Crystal & Space group & Theory & Result \\
\hline
magnesium metaniobate (MgNb₂O₆) & C2/m & ML-HSE06 & ion-clamped dielectric constant 3.96 \\
Sr₃Th₃Ta₂P₄O₂₄ & Pm & ML-HSE06 & ion-clamped dielectric constant 3.21 \\
K₃Dy₃SnBi₂Te₁₀ & P1̄ & ML-r2SCAN and r2SCAN+rVV10 & ion-clamped dielectric constant 9.4 \\
Zn₃GeTe₂F₆ & C2 & ML-HSE06 & ion-clamped dielectric constant 4.11 \\
HgInGaSe2S2 & P21/c & ML-r²SCAN & ion-clamped dielectric constant 6.49 \\
AgSZrN & P4/mmm & ML-r²SCAN & ion-clamped dielectric constant 11.3 \\
AlZnGaF₈ & P4₂/mcm & ML-r²SCAN & electronic part of the relative permittivity at the r²SCAN level 2.12 \\
neodymium orthoantimonate (NdSbO₄) & P2₁/c & ML-r²SCAN & ion-clamped dielectric constant 4.01 \\
BeGaYGeN4 & P2 & ML-r²SCAN & electronic part of the relative permittivity at the r²SCAN level 5.70 \\
Ag5PS4Br2 & Amm2 & ML-HSE06 & ion-clamped dielectric constant 5.44 \\
CoScTe & F4̄3m & ML-HSE06 & ion-clamped dielectric constant 14.7 \\
Mg₂ZnO₃ & P3̄m1 & ML-r²SCAN & electronic part of the relative permittivity at the r²SCAN level 3.47 \\
double perovskite La₂NiTiO₆ & - & ML-HSE06 & ion-clamped dielectric constant 4.87 \\
SrSi2O5 & Pbam & ML-r²SCAN & ion-clamped dielectric constant 3.21 \\
PrTeF & P4/nmm & ML-r²SCAN & electronic part of the relative permittivity at the r²SCAN level 7.46 \\
W3Se2S4 & P3m1 & ML-HSE06 & ion-clamped dielectric constant 10.4 \\
Ga₂TeSe & P6̄m2 & ML-r²SCAN & ion-clamped dielectric constant 7.94 \\
Ba₂BeF₆ & P3̄m1 & ML-r2SCAN0 & ion-clamped dielectric constant 2.29 \\
IrSi3P3 & P1 & ML-r2SCAN and PBEsol+U & ion-clamped dielectric constant 15.4 \\
K₂CaCd₂S₄ & C2/m & ML-r²SCAN & electronic part of the relative permittivity at the r²SCAN level 4.28 \\
LuB₃S₆ & P6₃/mmc & ML-HSE06 & ion-clamped dielectric constant 4.39 \\
C₈H₅ClN₄ & P1̄ & ML-r2SCAN and r2SCAN+rVV10 & ion-clamped dielectric constant 3.13 \\
AgCa₂GaS₄ & Cm & ML-r²SCAN & electronic part of the relative permittivity at the r²SCAN level 5.36 \\
BaCaGd₂Ga₂O₈ & C2 & ML-HSE06 & ion-clamped dielectric constant 3.69 \\